Estimates from a network trained on simulations for known or invented materials (not simulated directly)

Calculations on B6 Ca1 O18 Sr6 Zr1 in No. 148 with ML-r²SCAN+rVV10 yield a mean electron effective mass of 7.2 m_e.